Machine-learning estimates (not calculations):

Formula & Space group & Functional & Remark & Result \\
\hline
AcNp2O8 & C2/m & ML-r2SCAN & - & bulk modulus 89 GPa \\
Rb2PtS2(011) [Immm]/YPtSb(110) [F-43m] & - & ML-r2SCAN+rVV10 & this method failed a lab check & work of separation 0.71 J/m² \\
monolayer MoSi2N4 on a RuO2(110) electrode & - & ML-r2SCAN+rVV10 with HSE06 band edges & this method failed a lab check & electron Schottky barrier 1.49 eV \\
Bi2Pd & C2/m & ML-r2SCAN & - & room-temperature resistivity 34.5 uOhm cm \\
Al0.6875In0.3125As/Ga0.5625In0.4375As heterojunction grown on GaSb(001) & - & ML-HSE06+SOC & this method failed a lab check & barrier height for electrons going from In0.3125Al0.6875As to In0.4375Ga0.5625As -0.75 eV \\
amorphous SiO2/HfO2 interface modified by an oxide layer of 50 at.% In and 50 at.% Ti on a cation basis & - & ML-r2SCAN & a learned potential made the glass; this method failed a lab check; the HfO2 is largely crystalline & change in threshold voltage -0.092 V \\
NbN(10-10) [P-6m2]/Ba2BiSbO6(10-11) [R-3] & - & ML-r2SCAN+rVV10 & this method failed a lab check & work of separation 0.74 J/m² \\
P-3m1 Sc2C(01-11) on F-43m ZnSe(110) & - & ML-r2SCAN+rVV10 with HSE06 band edges & this method failed a lab check & electron Schottky barrier 0.31 eV \\
(101) InMo2O8Tl surface & Pnma & ML-r2SCAN & - & VBM depth below vacuum 7.05 eV \\
Rh5CuGe2Os2 & P4/mbm & ML-r2SCAN & - & estimated electronic band gap 0.00 eV \\
(101) Mg3Nb surface & I4/mmm & an ML model of the study of adsorption in HSE06 (starting from r2SCAN's structures) & - & HSE06 adsorption energy of O -2.36 eV \\
Al0.75Ga0.25As0.3125Sb0.6875/InAs heterojunction grown on In0.0625Ga0.9375Sb(001) & - & ML-HSE06+SOC & this method failed a lab check & barrier height for holes going from Al0.75Ga0.25As0.3125Sb0.6875 to InAs 0.20 eV \\